According to ML-r²SCAN with HSE06 band edges, Pd5In3 on an AlGaN2 (10-10) substrate (remark: this method failed a lab check) has a Schottky barrier height for electrons of 2.28 eV.
According to ML-r²SCAN with HSE06 band edges, Hf3Si2 on a germanium (100) substrate (remark: this method failed a lab check) has a Schottky barrier height for electrons of 0.50 eV.
According to ML-r²SCAN with HSE06 band edges, chromium monoboride on an AlGaN2 (000-1) substrate (remark: this method failed a lab check) has a Schottky barrier height for electrons of 1.29 eV.
At the ML-r²SCAN with HSE06 band edges level, titanium monoboride on a 6H-SiC (000-1) substrate (remark: this method failed a lab check) shows a Schottky barrier height for electrons of 0.65 eV.
According to ML-r²SCAN with HSE06 band edges, CoZn13 on a zinc oxide (10-10) substrate (remark: this method failed a lab check) has a Schottky barrier height for electrons of 0.01 eV.
At the ML-r²SCAN with HSE06 band edges level, terbium on a 3C-SiC (100) substrate (remark: this method failed a lab check; 4f levels left out) shows a Schottky barrier height for electrons of 0.44 eV.
At the ML-r²SCAN with HSE06 band edges level, HfMo2 on an aluminum nitride (0001) substrate (remark: this method failed a lab check) shows a Schottky barrier height for electrons of 3.05 eV.
At the ML-r²SCAN with HSE06 band edges level, YPt3 on Ga2AsP(110) (remark: this method failed a lab check) shows a Schottky barrier height for electrons of 1.12 eV.